Estimates, from a fitted model

Columns: ML-estimated Debye temperature [K]; ML-estimated highest phonon frequency [cm⁻¹]
Ba0.92Ni4Sb1.2Sn10.8 | 245 203
ZrMgBi | 229 259
C₄Ta | 690 1233
Li5Ca3Pb2O12 | 418 637
Re7Ca3 | 259 278
Fe₄Si₃ | 524 432
Al₃Pt₄.₇₅Pd₀.₂₅ | 277 359
N₂CoY | 482 756
SiZnSb₂ | 280 354
LaNi2P0.61Ge1.39 | 330 293
LaAl₂Ni | 342 340
Ca2NiO2Br2 | 271 606
CeTlSe4 | 177 232
Sm₀.₆₇Zr₀.₃₃ | 190 141
ZnTiCo₂Sb₂ | 331 284
Zr₂FeO | 381 462
Mn4TlPH2O11 | 392 1679
Nd₂H₂C | 332 1160
SrCu₂As₁.₉₁Sb₀.₀₉ (I4/mmm) | 252 199
Sc₃AlCN | 650 616
YbH₄Cl₃O₁₁ | 276 2318
Ba₂InSe₆ | 191 241
Al₁.₀₁Co₀.₄₉₅Ni₀.₁₄₈₅Cu₀.₃₄₆₅ | 518 410
La₃Mn₂B₂N₃ | 354 881